Surrogate-model predictions

Q: What does ML-HSE06 give for Ge on the Ga site paired with interstitial Mn in β-Ga2O3 (remark: shallow levels aren't counted)?
A: The +4/+3 level, VBM-referenced is 1.05 eV.

Task: estimate the ML-estimated HSE06 result for a W atom occupying a Hf site beside substitutional La on the Hf sublattice in polar orthorhombic HfO2 (remark: shallow levels aren't counted).
Answer: (-4/-5) level measured from the valence band maximum 5.52 eV

Task: estimate the ML-estimated HSE result for a vanadium substitutional on Si complexed with a Be substitutional on Si in 4H-silicon carbide (remark: shallow levels aren't counted).
Answer: acceptor level (−/0) above Ev 0.65 eV